A fitted model's guesses for materials that may not exist (not first-principles results):

## C₇H₃O₂N₂Cl (Cmce)
ML-r2SCAN+rVV10 results
remark: without LO-TO splitting
top zone-centre optical mode: 3133 1/cm

## Ba₇F₁₂Cl₂ (P6̄)
ML-r2SCAN results
remark: without LO-TO splitting
top zone-centre optical mode: 330 1/cm

## AgCa3AlO6 (R-3c)
ML-r2SCAN results
remark: without LO-TO splitting
top zone-centre optical mode: 666 1/cm

## Ca3La2MgTa2O12 (P1)
ML-r2SCAN results
remark: without LO-TO splitting
top zone-centre optical mode: 789 1/cm

## CaTh₄(AsO₄)₆ (C2)
ML-r2SCAN results
remark: without LO-TO splitting
top zone-centre optical mode: 912 1/cm

## Co₃MnO₈ (P6₃mc)
ML-r2SCAN+U results
remark: without LO-TO splitting
top zone-centre optical mode: 747 1/cm

## BaY2F8 (P4/ncc)
ML-r2SCAN results
remark: without LO-TO splitting
top zone-centre optical mode: 471 1/cm

## ordered K₆.₅Na₄.₅N₃O₁₄ (P1̄)
ML-r2SCAN results
remark: without LO-TO splitting
top zone-centre optical mode: 1367 1/cm

## ZnTiTeO₆ (P3̄1c)
ML-r2SCAN results
remark: without LO-TO splitting
top zone-centre optical mode: 724 1/cm

## CaCo₃Zn₄O₁₂ (P1)
ML-r2SCAN+U results
remark: without LO-TO splitting
top zone-centre optical mode: 705 1/cm

## Y₂NiCoO₆ (P2₁/c)
ML-r2SCAN+U results
remark: without LO-TO splitting
top zone-centre optical mode: 603 1/cm

## ordered MgSc₂Si₀.₈₇₅Ge₀.₁₂₅O₆ (P4/nmm)
ML-r2SCAN results
remark: without LO-TO splitting
top zone-centre optical mode: 985 1/cm